formula	symmetry	system	method	remark	result
CuZnGaSb3S3	No. 12	-	ML-r2SCAN+rVV10	-	bulk modulus 46.4 GPa
glassy 32.5Al2O3-43.7SiO2-23.8CaO (mol%)	-	-	ML-r2SCAN+rVV10	a learned potential made the glass	formation energy -3.18 eV/atom
ZnZrN2(110)	No. 122	-	ML-r2SCAN+rVV10	-	ionization potential 4.30 eV
Ca3Mn2O7	I4/mmm	-	ML-r2SCAN+U	-	bulk modulus 171 GPa
Fm-3m PrN (100) on top of P42/nmc ZrO2 (001)	-	-	ML-r2SCAN+rVV10 with HSE06 band edges	4f levels left out	valence offset (film less substrate) 3.40 eV
La2ZrPd9(113)	No. 123	-	ML-r2SCAN	-	work function 3.75 eV
RbTlGeTeS2	No. 2	-	ML-r2SCAN+rVV10	-	formation energy -0.69 eV per atom
Ir	No. 225	gallium dissolved at low concentration	ML-r2SCAN	-	heat of solution from its element -0.46 eV